Pt6 Sc1 Ta1 (P4/mmm) / ML-r2SCAN meta-GGA / Im ε_inter at ħω = 3 eV 30.7